# A fitted model's guesses for possibly hypothetical materials (not calculations)

We ran ML-r2SCAN on AlB2-type Ga₂Dy and found that its bulk modulus is 84 GPa.
When a-(Zr₀.₆₈Si₀.₃₂)O₂ is calculated with ML-r²SCAN+rVV10 (remark: a learned potential made the glass), the density is 4.45 g/cm³.
When Sr₆MgTiLu₆O₁₈ in R3̄, no. 148 is calculated with ML-r2SCAN, the formation energy is -3.43 eV per atom.
When PtNi₂(210) surface in Pm, no. 6 is calculated with ML-r2SCAN, the surface energy is 1.91 J/m².